* MgTiN2 (space group Pna21): ML-r²SCAN mh 1.6 m0
* zircon-type HfSiO4(101)/hexagonal MoS2(0001) stack: ML-r2SCAN+rVV10 (remark: this method failed a lab check) work of separation 0.5 J/m2
* SiAg2SnPd12 (space group P4): ML-r²SCAN predicted electronic band gap 0.0 eV
* CaF2-type NiSi2(110)/InSe(0001) (P-6m2) stack: ML-r2SCAN+rVV10 (remark: this method failed a lab check) work of separation 0.3 J/m2
* triclinic K2Cr2O7: ML-r²SCAN r2SCAN-calculated ε_inf 2.9
* Hg0.0625Mg0.9375S/Si0.3125Ge0.6875 on Ge(110): ML-HSE06 + SOC (remark: this method failed a lab check) Ec(Si0.3125Ge0.6875) - Ec(Hg0.0625Mg0.9375S) -0.2 eV
* (111)-oriented Zn7Cr9In14Ge2Pd36 surface (space group Fdd2, orthorhombic): ML-r²SCAN E_surf 1.4 J/m2
* Cs4ThPu3O8 (space group R-3m, rhombohedral): ML-HSE predicted electronic band gap 0.0 eV